## Sr2I2S6 (P21/c), (100) face, from the bulk band edges
ML-r²SCAN results
E_vac − E_VBM: 5.4 eV

## SrGeTe3 (C2/m), (100) surface, from the bulk band edges
ML-HSE06 results
E_vac − E_VBM: 5.3 eV

## BaNdO(BO3) (P63/mmc)
ML-r²SCAN results
ΔEf: -3.2 eV/atom

## a-SiSnOxNy (Si:Sn = 69:31, O:N = 74:26)
ML-r²SCAN+rVV10 results
remark: a learned potential made the glass
tensile modulus: 102 GPa

## Ni20Pt3B6 (Fm-3m), (111) face
ML-RPBE results
RPBE adsorption energy of COOH: -0.8 eV

## Na4Ga3Si3O12Cl (P21/m)
ML-r²SCAN results
effective mass (holes): 15 m0

## a-S40Te52Ti8
ML-r²SCAN with HSE06's shift results
remark: a learned potential made the glass; this method failed a lab check
predicted optical band gap Eg from the Tauc plot: 0.7 eV

## CuVO3 (Cm)
ML-r²SCAN and r²SCAN+rVV10 results
high-frequency dielectric constant: 9